Compound; Symmetry; Case; Functional; Remark; Result
C16H17IO3; P-1; -; ML-r²SCAN; -; predicted band gap 3.3 eV
HgZnSe2; I-42d; (112) surface, from the bulk band edges; ML-r²SCAN; -; ionization energy 5.7 eV
Sr2InN; P21/m; (10-1) surface; ML-r²SCAN; -; work function 2.7 eV
Cu2Pt3O8; P-1, #2; -; ML-HSE; without LO-TO splitting; top optical phonon 696 cm-1